Learned estimates of DFT results for real and hypothetical materials (not calculations)

We ran ML-r²SCAN on Tb₂MnZn₆ intermetallic (space group Fm3̄m, #225) and found that its bare plasma frequency ωpl is 3.87 eV.

When Pa7Ti7Zn8Re2O43 (space group Pnma) is calculated with ML-HSE06, the predicted band gap is 1.53 eV.

We ran ML-r²SCAN on magnesium yttrium selenide (MgY₂Se₄) (space group Cmcm, #63) and found that its effective mass of electrons is 0.55 mₑ.

We ran ML-r2SCAN+rVV10 on a F4̄3m ZnS(110)/P4̄m2 InGaP₂(100) [zincblende (110)] stack (remark: this method failed a lab check) and found that its work per unit area to separate the interface into two free surfaces is 1.31 J m⁻².

We ran ML-r²SCAN on the point defect Vac_Ga (q = 0) in Ba₂NiGa₃Al₄ intermetallic (space group P4̄m2, #115) (in the gallium-rich limit) and found that its E_f is 1.30 eV.

We ran ML-HSE06 on Ga on Sc's site in Ba2Sc2(B2O5)(BO3)2 (space group C2/c) (remark: further charges may be stable) and found that its charge-state transition level (0/-1) referenced to the VBM is 4.43 eV.

We ran ML-r²SCAN on (Ac,Ce)Ox-inserted amorphous SiO₂/HfO₂ at a cation dose of 3.6×10¹⁴ cm⁻² (50% Ac, 50% Ce) (remark: a learned potential made the glass; this method failed a lab check; the HfO2 is largely crystalline) and found that its threshold voltage shift is -0.540 V.

We ran ML-r²SCAN on a (201̄)-oriented surface of Ag2 As4 Li1 Si6 Y7 (space group Cm, #8) and found that its E_surf is 0.89 J m⁻².

We ran ML-HSE06 on a (110)-oriented surface of Al3 As4 Ga1 In1 P1 (space group C2/c, #15) (from the bulk band edges) and found that its IP is 5.53 eV.

When vacancy-mediated O self-diffusion in sodium molybdenum oxide (Na₄MoO₅) (space group P1̄, #2) (ion charge: 2, path: the easiest) is calculated with ML-HSE06 on a learned potential's paths, the diffusion energy barrier is 0.88 eV.

We ran ML-r2SCAN+D3 on Si₈As₃₉Sb₁₁Te₄₂ glass (at.%) (remark: a learned potential made the glass) and found that its E_form is 0.08 eV per atom.

When N on O's site in Al17O21P3 (space group P1) is calculated with ML-HSE06 (remark: further charges may be stable), the charge-state transition level (+1/0) referenced to the VBM is 0.33 eV.